Q: What does ML-r2SCAN and r2SCAN+rVV10 give for CdIn2Se3S (P1)?
A: The electronic polarisability is 30.2 Å³ per formula unit.

Q: What does ML-DFT-r2SCAN give for Nd3ONSe2 (C2/m)?
A: The electronic polarisability is 24.9 Å³ per formula unit.

Q: What does ML-DFT-HSE06 give for Rh2PrMg2TlO7 (#123)?
A: The electronic polarisability is 24.4 Å³ per formula unit.

Q: What does ML-DFT-r2SCAN give for CuLaSe2 (#14)?
A: The electronic polarisability is 16.3 Å³ per formula unit.